Output of a DFT surrogate for real and hypothetical materials (not calculations)

[ML-r²SCAN+rVV10] GePb4O5 (P4/nmm): bulk modulus = 35.8 GPa
[ML-HSE06] BaGeN2 (P-1), Ge interstitial (Ge_{i}) (remark: further charges may be stable): transition level ε(+/0) measured from the VBM = 2.09 eV
[ML-r2SCAN] ordered In0.875Al0.125Sb (F-43m), 300 K: lattice thermal conductivity without isotope scattering = 11.6 W/m-K
[ML-r²SCAN+U] La3BeAlO7 (lanthanum beryllium aluminum oxide) (P63), (11-20) surface: valence band maximum below the vacuum level = 4.39 eV
[an ML model of a dielectric-dependent hybrid + SOC] La0.5Y0.5ScO3/Ca0.5Pb0.5ZrO3 heterojunction on Ba0.5Sr0.5Zr0.25Ti0.75O3(001) (remark: this method failed a lab check): valence band lineup (La0.5Y0.5ScO3 measured from Ca0.5Pb0.5ZrO3) = -1.09 eV
[ML-r2SCAN] ZnSi gate electrode on a-ZrO2 (remark: a learned potential made the glass): unrelaxed W_sep = 1.40 J/m^2
[ML-r2SCAN] Ca3UP4 (calcium uranium phosphide) (P2/c), neutral vacancy on the P sublattice (VP), under phosphorus-rich conditions: energy of formation = 2.21 eV
[ML-r²SCAN+rVV10 on a learned potential's paths] KHg5Br11 (potassium mercury bromide) (C2/m), interstitial K (K_{i}) diffusion, ion charge: 1, path: the easiest: diffusion barrier = 0.55 eV
[ML-r2SCAN] RuPdGa2Al6Ca (P21/m): ħω_p = 4.10 eV
[ML-r²SCAN+rVV10] CsRbOsO4 (I-4): formation energy from the elements = -1.53 eV/atom
[ML-r²SCAN+rVV10] amorphous Sn69S31 oxide (remark: a learned potential made the glass): Young's modulus = 80 GPa
[ML-r2SCAN] intermetallic Y6CoRh (Pmc21): predicted bandgap = 0.00 eV